Machine-learning estimates, not calculations

crystal; functional; remark; result
I4/mmm Pa(110) on P-4m2 InGaP2(001) [zincblende (100)]; ML-r2SCAN+rVV10; this method failed a lab check: work of separation; work of separation per unit area 2.87 J m-2
P-4m2 AlGaAs2(001) [zincblende (100)] on Fd-3m ZnCr2O4(100); ML-r2SCAN+rVV10; -; work of separation per unit area 1.74 J m-2
P6_3/mmc Ti3Al(0001) on R-3m Ba3Nb2O8(0001); ML-r2SCAN+rVV10; this method failed a lab check: work of separation; work of separation per unit area 1.09 J m-2
P4/mmm PdHg(110) on Pm-3n Nb3Pt(111); ML-r2SCAN+rVV10; -; work of separation per unit area 2.98 J m-2
Pm-3m CuAu3(100) on F-43m ZnS(100); ML-r2SCAN+rVV10; this method failed a lab check: work of separation; work of separation per unit area 1.27 J m-2
Pbcn Mo2C(010) on I4_1/a BaAu2O4(110); ML-r2SCAN+rVV10; this method failed a lab check: work of separation; work of separation per unit area 3.21 J m-2
I-42d AgAlSe2(101) on P6_3/mmc YSF(0001); ML-r2SCAN+rVV10; -; work of separation per unit area 0.72 J m-2
Cmcm ZrSi2(021) on Pnma PtSi(101); ML-r2SCAN+rVV10; -; work of separation per unit area 2.8 J m-2
P63/mmc Zr(0001) on Pnma ZrGe(110); ML-r2SCAN+rVV10; -; work of separation per unit area 3.08 J m-2
film of AgMg(110) on Y-terminated YB2(0001); ML-r2SCAN+rVV10; this method has passed no lab check, and failed one on pairs that react; interface separation energy 1.91 J m-2
P-3m1 PdTe2(0001) on P6_3/mmc Zn(0001); ML-r2SCAN+rVV10; -; work of separation per unit area 0.78 J m-2
P6_3/mmc V2GaC(0001) on R-3m Sr2NBr(0001); ML-r2SCAN+rVV10; this method failed a lab check: work of separation; work of separation per unit area 0.89 J m-2
P-6m2 TaN(10-10) on F-43m GaN(100); ML-r2SCAN+rVV10; this method failed a lab check: work of separation; work of separation per unit area 1.87 J m-2
Cmcm YSi(010) on R-3m Th3N4(01-15); ML-r2SCAN+rVV10; this method failed a lab check: work of separation; work of separation per unit area 1.26 J m-2
Fm-3m Cs2GeF6(111) on 4H SiC(0001)A; ML-r2SCAN+rVV10; -; work of separation per unit area 0.75 J m-2
P4_2/mnm TaO2(110) on Fd-3m ZnAl2S4(100); ML-r2SCAN+rVV10; this method failed a lab check: work of separation; work of separation per unit area 1.47 J m-2
Fm-3m HoS(100) on I4/mcm AgAuF4(100); ML-r2SCAN+rVV10; this method failed a lab check: work of separation; work of separation per unit area 3.58 J m-2
I4/mmm Gd2BiO2(001) on R-3m Sb(0001); ML-r2SCAN+rVV10; -; work of separation per unit area 1.63 J m-2
Fm-3m Co2MnSi(110) on P-4m2 HgCdTe2(001) [zincblende (100)]; ML-r2SCAN+rVV10; this method failed a lab check: work of separation; work of separation per unit area 1.15 J m-2
Pbam Pb3O4(100) on Pcca BiGaO3(100); ML-r2SCAN+rVV10; -; work of separation per unit area 0.73 J m-2
I4/mmm TiAl3(001) on P63/m Si3N4(10-10); ML-r2SCAN+rVV10; this method failed a lab check: work of separation; work of separation per unit area 2.81 J m-2
R-3m CaCN2(11-20) on Fd-3m Si(110); ML-r2SCAN+rVV10; -; work of separation per unit area 1.15 J m-2
I4/mmm Pt2Si(112) on Pm-3m BaZrO3(100); ML-r2SCAN+rVV10; this method failed a lab check: work of separation; work of separation per unit area 1.28 J m-2
I4/mcm TlSe(100) on P63/mmc Mg3BN3(10-10); ML-r2SCAN+rVV10; -; work of separation per unit area 0.82 J m-2
Pbam Ca2SnO4(101) on Fdd2 Au2O3(100); ML-r2SCAN+rVV10; -; work of separation per unit area 1.75 J m-2
Cr(110) on WB(110) (α-MoB structure); ML-r2SCAN+rVV10; this method has passed no lab check, and failed one on pairs that react; interface separation energy 3.92 J m-2
P63/mmc Ti3AlC2(0001) on P4/mbm Ta3B2(100); ML-r2SCAN+rVV10; -; work of separation per unit area 4.37 J m-2
P6_222 TaGe2(0001) on P6_3/mmc Mg(0001); ML-r2SCAN+rVV10; -; work of separation per unit area 1.98 J m-2
Im-3m Na(100) on Pm-3m ScPt3(100); ML-r2SCAN+rVV10; -; work of separation per unit area 2 J m-2
P6_3/mmc PdTe(10-10) on Pm-3m Ti3AlC(100); ML-r2SCAN+rVV10; -; work of separation per unit area 2.1 J m-2
P63/mcm Zr5Al3C(10-10) on C2/m Ni3Sn4(001); ML-r2SCAN+rVV10; -; work of separation per unit area 2.92 J m-2
film of Na(110) on rutile-type SiO2(110); ML-r2SCAN+rVV10; this method failed a lab check: a work of adhesion's change between two substrates; interface separation energy 0.97 J m-2